Crystal, Theory, Remark, Predicted Tauc gap [eV]
Si23.6Ge5.9P3.3O67.2 glass, ML-r2SCAN with HSE06's shift, a learned potential made the glass; this method failed a lab check, 6.15
amorphous Si52La17Sc16B15 oxynitride with 24% N, ML-r2SCAN with HSE06's shift, a learned potential made the glass; this method failed a lab check, 4.97
amorphous Si71Mg20Ga9 oxynitride with 44% N, ML-r2SCAN with HSE06's shift, a learned potential made the glass; this method failed a lab check, 4.81
Si25.3Ca12.8Y2O46.7N13.2 glass, ML-r2SCAN with HSE06's shift, a learned potential made the glass; this method failed a lab check, 5.44
(Y0.84Al0.16)2O3 glass, ML-r2SCAN with HSE06's shift, a learned potential made the glass; this method failed a lab check, 5.34
Hf22Mg12.9B6.6O42.2N16.4 glass, ML-r2SCAN with HSE06's shift, a learned potential made the glass; this method failed a lab check, 4.02
"germanium-silicon-selenium glass (10 at.% Ge, 24 at.% Si and 66 at.% Se)", ML-r2SCAN with HSE06's shift, a learned potential made the glass; this method failed a lab check, 2.03
Sn21.6Mg17.6O60.8 glass, ML-r2SCAN with HSE06's shift, a learned potential made the glass; this method failed a lab check, 2.84
a-Al0.6Ti0.18Bi0.13Zr0.09O1.635, ML-r2SCAN with HSE06's shift, a learned potential made the glass; this method failed a lab check, 4.20
Hf13.6Ga9.2Sn8.1Zn5.9O63.2 glass, ML-r2SCAN with HSE06's shift, a learned potential made the glass; this method failed a lab check, 3.75
Si23.5Zr6.2W1.6Ta1.3O67.4 glass, ML-r2SCAN with HSE06's shift, a learned potential made the glass; this method failed a lab check, 5.30
"germanium-antimony-tellurium-selenium glass (47 at.% Ge, 21 at.% Sb, 11 at.% Te and 21 at.% Se)", ML-r2SCAN with HSE06's shift, a learned potential made the glass; this method failed a lab check, 0.38